crystal  symmetry  method  remark  result
Sr2Ir  I4/mcm, No. 140  ML-r2SCAN  -  ħω_p 3.18 eV
amorphous Ta74Mg16Hf10 oxide  -  ML-r2SCAN+rVV10  a learned potential made the glass  formation energy per atom -3.10 eV per atom
Sm3BiHf4O14  R-3m, No. 166  ML-r2SCAN  -  conduction-band effective mass 1.12 m_e
melt-quenched amorphous Si28Sc8.1Mg2.3O43.7N17.9  -  ML-r2SCAN  a learned potential made the glass  predicted bandgap with tail states 3.24 eV